(210)-oriented ZnSiN2 surface (Pmc21, no. 26) by an ML model of the study of adsorption in HSE06 (starting from r²SCAN's structures) => energy of adsorption of CO from the Heyd–Scuseria–Ernzerhof (HSE06) functional -0.9 eV
Pnma BaI2(001) on P212121 BaGeO3(001) by ML-r²SCAN+rVV10 with HSE06 band edges => valence band discontinuity ΔEv (positive if higher in BaI2) 1.7 eV
Sc2SiP2Rh4O16 (P1), neutral Rh vacancy, Rh-rich by ML-r2SCAN meta-GGA => formation enthalpy 2.2 eV
Au(O2)F (C2221, no. 20) by ML-r2SCAN meta-GGA => K0 39 GPa
Na(110) on Y2SiO5(001) (X2 oxyorthosilicate structure) by ML-r²SCAN+rVV10 (remark: this method failed a lab check) => work of separation 0.7 J m-2
CuZn (110) on scheelite-type HfGeO4 (001) by ML-r²SCAN+rVV10 with HSE06 band edges => electron barrier height 1.7 eV
a-Te-Zn-Se (13 at.% Zn and 9 at.% Se, balance Te) by ML-r²SCAN+rVV10 (remark: a learned potential made the glass) => Young's modulus of elasticity 21 GPa
InAs/In0.9375Al0.0625As0.25P0.75 on InP(001) by ML-HSE06 with spin–orbit coupling (remark: this method failed a lab check) => conduction band discontinuity ΔEc (positive if higher in In0.9375Al0.0625As0.25P0.75) 0.4 eV
Rb2GeP2 (Ibam), temperature: 300 by ML-r2SCAN meta-GGA => average LTC at 300 K excluding isotope scattering, from r2SCAN Boltzmann transport calculations 1.5 W/(m K)
(01-18)-oriented MgHf2N3F surface (R-3m, no. 166) by ML-r2SCAN meta-GGA => surface energy 1.3 J m-2
(001)-oriented Cu3HgTe8 surface (C2/m, no. 12) by ML-r²SCAN+rVV10 => surface energy 0.3 J m-2
Ba2Cd(OH)6 (P21/c, no. 14) by ML-r²SCANh (remark: without LO-TO splitting) => highest optical phonon frequency at Γ 3771 cm-1
interface between largely disordered ScSr and a-Al2O3 by ML-r2SCAN meta-GGA (remark: a learned potential made the glass) => unrelaxed W_sep 3.7 J m-2
Ga2SnO2S3 (Pnma), (100) surface, from the bulk band edges by ML-r2SCAN meta-GGA => ionization energy 6.8 eV
CuZnSb (F-43m), (110) surface by ML-r2SCAN meta-GGA => vacuum work function 4.6 eV
tetragonal BaCu2O2 (100) on a cubic BaSnO3 (100) substrate by ML-r²SCAN+rVV10 (remark: this method failed a lab check) => work of separation 2.4 J m-2
Sn3O2 (P2) by ML-HSE06+D3 => estimated Eg 0.0 eV
Ta-W-Al metallic glass (15 at.% W and 14 at.% Al, balance Ta) by ML-r2SCAN meta-GGA (remark: a learned potential made the glass) => formation energy 0.1 eV atom⁻¹
Li2Al2SeS3 (C2), Li and Al on each other's sites, charge: 0 by ML-r2SCAN meta-GGA => swap energy ΔE_swap for two nearby atoms 1.7 eV
a-Ti-Nb-O (cation ratio Ti:Nb = 76:24) by ML-r²SCAN+rVV10 (remark: a learned potential made the glass) => ρ 4.1 g/cm³
NaGdTe2 (R-3m, no. 166), tellurium vacancy (V_Te), in the growth that favours it most by ML-r²SCAN with HSE06 band edges (remark: further charges may be stable) => E_form (EF at midgap) 0.6 eV
MgSnP2O7 (P1) by ML-r²SCAN, quasi-harmonic to first order => r2SCAN-calculated average linear thermal expansivity at T = 300 K 10 ppm/K
CrSbTe3 (Pnma, no. 62) by ML-r²SCAN and r²SCAN+rVV10 => high-frequency dielectric constant 18
Nb7B2 (P4/mbm, no. 127), neutral boron vacancy (V_B), B-rich by ML-r2SCAN meta-GGA => formation enthalpy 2.8 eV